| formula | symmetry | functional | ρ0 × λ [×10⁻¹⁶ Ω m²] |
|---|---|---|---|
| CoRuMo4 | Pmmm | ML-r2SCAN meta-GGA | 10.3 |
| V2Zn3CuAg2Rh4 | P-1 | ML-r2SCAN meta-GGA | 23.9 |
| U5Pt2Bi | I4/mcm | ML-r2SCAN meta-GGA | 35.2 |
| Y2HfCo10Si2B8 | P4/nmm | ML-r2SCAN meta-GGA | 22.1 |
| V6BiWO15 | R-3m | ML-r2SCAN+U | 126 |
| LaPd2Bi | Pmmn | ML-r2SCAN meta-GGA | 42.0 |
| Al3InC | Cmcm | ML-r2SCAN meta-GGA | 16.5 |
| MnNbFe9Ni3Pt26 | Pmm2 | ML-r2SCAN meta-GGA | 16.2 |
| La3Zn8Ga3 | C2/m | ML-r2SCAN meta-GGA | 23.2 |
| Y8Pd2Si | C2/m | ML-r2SCAN meta-GGA | 30.8 |
| SrPdSb | I4/mmm | ML-r2SCAN meta-GGA | 20.4 |
| La2CoFeC | P4/mmm | ML-r2SCAN meta-GGA | 32.0 |
| HfNiTe4 | P2/m | ML-r2SCAN+rVV10 | 29.9 |
| TiGe | Cm | ML-r2SCAN meta-GGA | 32.0 |
| Ba28InSn3 | I-42m | ML-r2SCAN meta-GGA | 114 |
| U3Ti2Cu12SnPd4 | Fmmm | ML-r2SCAN meta-GGA | 28.7 |
| Hf4Ta2Fe15Mo3 | P-4 | ML-r2SCAN meta-GGA | 20.9 |
| ZrZnGaAl | Pmmm | ML-r2SCAN meta-GGA | 14.8 |
| Ni2Si3P | Pn-3m | ML-r2SCAN meta-GGA | 16.8 |
| Al2Ca2Cu2AuPd | P-4m2 | ML-r2SCAN meta-GGA | 11.7 |
| Ba3HoTa2Bi3O15 | P4/mmm | ML-r2SCAN meta-GGA | 48.3 |
| LaPtP | P-62m | ML-r2SCAN meta-GGA | 68 |
| Y10In12NiAu8 | Immm | ML-r2SCAN meta-GGA | 28.7 |
| Hf4Zr3Al9Ga2 | P1 | ML-r2SCAN meta-GGA | 24.4 |
| Ag2Sn5 | R-3m | ML-r2SCAN meta-GGA | 10.2 |
| Mg2Sc8CuSn4As3 | I-42m | ML-r2SCAN+rVV10 | 44.1 |
| BaNi5Bi2Se | Cmcm | ML-r2SCAN meta-GGA | 21.0 |
| Mn3GdAl4 | Pmmm | ML-r2SCAN meta-GGA | 24.0 |
| LiGa6As9 | F-43m | ML-r2SCAN meta-GGA | 39.7 |
| Pd7AgGe2 | I4/mmm | ML-r2SCAN meta-GGA | 15.6 |
| VPd14Ag | P4/mmm | ML-r2SCAN meta-GGA | 10.2 |
| RbAg2Te2 | P2_1/m | ML-r2SCAN+rVV10 | 40.6 |